These calculated values have been blurred a little, so none is exact

{"compound": "4H-silicon carbide", "system": "complex of a substitutional vanadium impurity at the Si site and a substitutional S impurity at the C site", "method": "approximate hybrid DFT (HSE06)", "ε(+3/+2) − Ev [eV]": 0.23}
{"compound": "wurtzite GaN", "system": "C_N substitution paired with a Cd atom occupying a Ga site", "method": "approximate HSE06", "transition level for +2/-1 relative to the VBM [eV]": 1.02}
{"compound": "monoclinic ZrO2", "system": "Al_Zr-Ga_Zr pair", "method": "approximate HSE06", "location of ε(0/-2) above the valence band edge [eV]": 1.57}
{"compound": "monoclinic HfO2", "system": "Ba at a Hf site next to Y substituting for Hf", "method": "approximate HSE06", "remark": "the host may rearrange around Ba_Hf–Y_Hf(+2); Ba_Hf–Y_Hf(0) has rearranged away from the named sites; the host may rearrange around Ba_Hf–Y_Hf(0)", "+2/0 level relative to the VBM [eV]": 0.35}
{"compound": "alpha-Al2O3", "system": "Y_Al-Zn_Al pair", "method": "approximate HSE06", "+2/+1 level relative to the VBM [eV]": -0.01}
{"compound": "α-quartz SiO2", "system": "nearest-neighbor pair of S replacing an O atom and a S_O substitution", "method": "approximate HSE06", "energy of the +1/0 transition above the valence band top [eV]": 2.47}
{"compound": "HfZrO4", "space_group": "Pc", "system": "Al on Hf's site next to Y on Zr's site, an ordered alloy", "method": "approximate HSE06", "remark": "the host may rearrange around Al_Hf–Y_Zr(0)", "location of ε(0/-2) above the valence band edge [eV]": 1.21}
{"compound": "diamond cubic Si", "space_group": "Fd-3m", "system": "Au atom occupying a Si site next to Sb in place of one Si atom", "method": "approximate HSE06", "remark": "at or just beyond a band edge in HSE06", "ε(-1/-2) above the valence band maximum [eV]": 1.02}